## Ag₂ZnGeSe₂S₂ (space group R3)
ML-r²SCAN+rVV10 shifted to the HSE06 gap results
refractive index at long wavelengths: 2.6

## scandium trialuminide (111)/V-terminated vanadium diboride (0001) stack
ML-r²SCAN+rVV10 results
remark: this method failed a lab check
contact angle: 0 degrees